Surrogate-model predictions

ML-r²SCAN+rVV10 predicts that Nb4O5(100) on TaSi2(10-10) has a separation work of 4.36 J/m². ML-r²SCAN+rVV10 gives Ca(111) on NaYS2(10-11) (remark: this method failed a lab check: work of separation) a separation work of 0.82 J/m². ML-r²SCAN+rVV10 predicts that WP2(111) on ZrNi3(0001) has a separation work of 3.81 J/m². ML-r²SCAN+rVV10 gives Fm-3m SrO(100) on Fddd RuAl2(101) a separation work of 1.02 J/m². ML-r²SCAN+rVV10 predicts that Ru4Si3(001) on hexagonal GaN(10-10) (remark: this method failed a lab check: work of separation) has a separation work of 2.41 J/m². ML-r²SCAN+rVV10 predicts that Pnma TiB(210) on P4/mcc NbTe4(111) has a separation work of 2.08 J/m². ML-r²SCAN+rVV10 gives P6/mmm MgB2(10-10) on Fm-3m KCl(110) (remark: this method failed a lab check: work of separation) a separation work of 0.65 J/m². ML-r²SCAN+rVV10 predicts that LaGaO3(100) on TlBr(110) has a separation work of 0.7 J/m². ML-r²SCAN+rVV10 gives TaTe2(20-1) on Ag(110) a separation work of 1 J/m². ML-r²SCAN+rVV10 predicts that HfMo2(111) on Gd2BiO2(001) has a separation work of 3.49 J/m². ML-r²SCAN+rVV10 gives Ba3MgNb2O9(0001) on CsCuO(110) a separation work of 1.03 J/m². ML-r²SCAN+rVV10 predicts that Te3SeO8(001) on TlI(010) has a separation work of 0.23 J/m². ML-r²SCAN+rVV10 predicts that ZnIn2Se4(001) on MgAl2O4(100) has a separation work of 1.07 J/m². ML-r²SCAN+rVV10 predicts that P-62m SrP(10-10) on P4/nmm LaCuOS(001) has a separation work of 1.8 J/m². ML-r²SCAN+rVV10 gives La(001) in contact with CuAl2-structured W2B(101) (remark: this method has passed no lab check, and failed one on pairs that react) an ideal work of separation (W_sep) of 3.4 J/m². ML-r²SCAN+rVV10 predicts that ScAl3(110) on NbIr3(110) has a separation work of 6.28 J/m². ML-r²SCAN+rVV10 predicts that P4/mmm TiAl(101) on P-421c Pd4Se(110) has a separation work of 4.58 J/m². ML-r²SCAN+rVV10 predicts that CeO2(111) on Bi2Te2Se(0001) has a separation work of 0.31 J/m². ML-r²SCAN+rVV10 gives Ni(001) in contact with rock salt-structured ZrC(001) (remark: this method has passed no lab check, and failed one on pairs that react) an ideal work of separation (W_sep) of 3.34 J/m². ML-r²SCAN+rVV10 gives Pt5Se4(001) on RhSi(100) a separation work of 1.59 J/m². ML-r²SCAN+rVV10 gives NbPd3(101) on Si2N2O(100) (remark: this method failed a lab check: work of separation) a separation work of 3.19 J/m². ML-r²SCAN+rVV10 predicts that SnO(001) on MgAs4(101) has a separation work of 0.35 J/m². ML-r²SCAN+rVV10 gives Fm-3m TbAs(100) on I-4 Zr3Te(100) a separation work of 1.86 J/m². ML-r²SCAN+rVV10 gives MgPd(110) on FeNi3(111) a separation work of 3.36 J/m².